{"compound": "Na in Ag at 800 K", "method": "ML-r²SCAN", "GB segregation free energy [eV]": -0.24}
{"compound": "ScRhZrRuTe2", "space_group": "C2/m, monoclinic", "method": "ML-r²SCAN+rVV10", "rigidity modulus [GPa]": 54}